Estimated by a model fitted to DFT

formula & theory & remark & work of separation (WoS) [J m-2] \\
\hline
Fm-3m Fe3Si(100) on P63/mmc Mg(0001) & ML-predicted r2SCAN+rVV10 & - & 2.33 \\
marcasite-type copper diselenide (010)/tetragonal tin(110) interface & ML-predicted r2SCAN+rVV10 & - & 0.76 \\
hexagonal niobium diselenide (0001)/C15 PrMg2(111) interface & ML-predicted r2SCAN+rVV10 & - & 2.2 \\
cubic MgPd(111)/NaTl-type LiGa(111) interface & ML-predicted r2SCAN+rVV10 & - & 2.46 \\
Fm-3m Pt(111) on Fm-3m K2PtCl6(110) & ML-predicted r2SCAN+rVV10 & this method failed a lab check: work of separation & 0.64 \\
tetragonal zirconium dihydride (101)/tetragonal silver tetrafluoroaurate (100) interface & ML-predicted r2SCAN+rVV10 & this method failed a lab check: work of separation & 4.31 \\
P63/mmc NbSe2(0001) on Fd-3m Ge(111) & ML-predicted r2SCAN+rVV10 & this method failed a lab check: work of separation & 0.98 \\
fcc thorium(111)/tetragonal Ir3Si(110) interface & ML-predicted r2SCAN+rVV10 & - & 5.24 \\
cubic LaMg2(100)/D03 LaMg3(111) interface & ML-predicted r2SCAN+rVV10 & - & 1.64 \\
hexagonal Mo2GaC(0001)/C15 YPt2(111) interface & ML-predicted r2SCAN+rVV10 & - & 4.52 \\
α-MoGe2(100)/tetragonal hafnium dihydride (101) interface & ML-predicted r2SCAN+rVV10 & - & 2.69 \\
tetragonal TiGa3(101)/silica(001) [I-42d] interface & ML-predicted r2SCAN+rVV10 & this method failed a lab check: work of separation & 2.03 \\
bcc chromium(110)/orthorhombic FeAl6(001) interface & ML-predicted r2SCAN+rVV10 & - & 3.76 \\
α-Pa(110)/monoclinic niobium diantimonide (10-1) interface & ML-predicted r2SCAN+rVV10 & - & 2.46 \\
tetragonal tin monoxide (001)/cubic cesium lead chloride (100) interface & ML-predicted r2SCAN+rVV10 & - & 0.31 \\
monoclinic niobium diarsenide (20-1)/tetragonal Ti5Si4(101) interface & ML-predicted r2SCAN+rVV10 & - & 2.78 \\